Machine-learning estimates, not calculations

formula, theory, remark, separation work [J/m²]
R3̄m Ti₈C₅(0001)/P4/mbm V₃B₂(110), surrogate r2SCAN+rVV10, -, 5.54
R3̄c Ti₂O₃(0001)/Pm3̄m AuZn(111), surrogate r2SCAN+rVV10, -, 1.91
Pm3̄m TmIn₃(110)/Pm3̄m TlCl(110), surrogate r2SCAN+rVV10, this method failed a lab check: work of separation, 0.95
P6₃/mmc Ti(0001)/Pm3̄m HoTl(100), surrogate r2SCAN+rVV10, -, 3.16
P-6m2 WC(11-20) on Cmcm Ta3N5(001), surrogate r2SCAN+rVV10, this method failed a lab check: work of separation, 3.76
F4̄3m YNiSb(110)/P4₂/mnm ZnF₂(100), surrogate r2SCAN+rVV10, -, 1.62
C2/m CoGe(001)/Fm3̄m HfC(100), surrogate r2SCAN+rVV10, -, 2.84
P3̄m1 Rb₂PtC₂(101̄0)/Fddd RuAl₂(101), surrogate r2SCAN+rVV10, -, 0.47
P6₃/mmc Ti₃Al(101̄0)/P6₃/mmc Re(101̄0), surrogate r2SCAN+rVV10, -, 6.14
F-43m ZnS(111)B on P-3m1 Mg3Sb2(0001), surrogate r2SCAN+rVV10, -, 1.21
P6̄m2 WN(101̄2)/P6₃mc ZnO(112̄0), surrogate r2SCAN+rVV10, this method failed a lab check: work of separation, 2.75
I4/mmm Ba2PbO4(001) on P42/mnm MgF2(100), surrogate r2SCAN+rVV10, -, 0.57